# Values estimated by a neural network for materials that may not exist (not calculations)

Hf(SeO4)2 (C2/c, monoclinic) by ML-DD-RSH-CAM with spin-orbit coupling => estimated energy gap 7.71 eV
PbBi2ThSi3O12 (P2_13, cubic) by ML-DFT-HSE06 => estimated energy gap 5.01 eV
intermetallic Cs2AuSn (I-42m, tetragonal) by ML-G0W0 with spin-orbit coupling => estimated energy gap 1.24 eV
Rb3Na3Ca3Sn4O13 (P-3, trigonal) by ML-DD-r2SCANH with spin-orbit coupling => estimated energy gap 4.87 eV
Cs3Ho3SnGe2Te4S8 (P2_1, monoclinic) by ML-DFT-HSE06 (remark: 4f levels left out) => estimated energy gap 1.98 eV
BaCuScTe3 (Cmcm) by ML-DFT-HSE06 => estimated energy gap 0.85 eV
Ba2ThWO6 (I4/m) by ML-DFT-HSE06 => estimated energy gap 1.04 eV
ScSbP2Se6 (Pmmn, orthorhombic) by ML-DFT-HSE06 => estimated energy gap 1.57 eV